- Cd1 Ir1 O6 Sr2 [P2_1/c, no. 14]: ML-r²SCAN E 129 GPa
- B20 Ga3 Nb13 [P-3m1, no. 164]: ML-r²SCAN E 392 GPa
- In5 Sn1 Ti12 [Immm, no. 71]: ML-r²SCAN E 137 GPa
- Ag3 Ni1 P8 Sb3 [R-3m, no. 166]: ML-r²SCAN E 86 GPa
- Ir7 Pt1 [Fm-3m, no. 225]: ML-r²SCAN E 519 GPa
- Ag1 C12 Mo3 O6 Ti12 [P-62m, no. 189]: ML-r²SCAN E 204 GPa
- Al2 Ba2 Zn3 [C2/m, no. 12]: ML-r²SCAN E 46.1 GPa
- Ag2 K3 W4 Y1 [Imma, no. 74]: ML-r²SCAN E 42.3 GPa
- F11 Ga3 N2 O2 [C2/c, no. 15]: ML-r2SCAN+rVV10 E 71 GPa
- NbV4Mo3 [Pmmm]: ML-r2SCAN+rVV10 E 111 GPa
- Cs1 Hf1 K1 O3 [P2_1/m, no. 11]: ML-r²SCAN E 50 GPa
- Ge1 S3 Sn2 Te3 [C2, no. 5]: ML-r²SCAN E 24.3 GPa
- Mg1 Pd12 Sc3 [P4/mmm, no. 123]: ML-r²SCAN E 144 GPa
- Bi1 Co1 Ni1 Rh1 [Pmmm, no. 47]: ML-r²SCAN E 159 GPa
- Nb2 Ru1 Sc1 [Immm, no. 71]: ML-r²SCAN E 185 GPa
- Ca2 La2 Ra4 Rh3 Te1 [Pnma, no. 62]: ML-r2SCAN+rVV10 E 29.6 GPa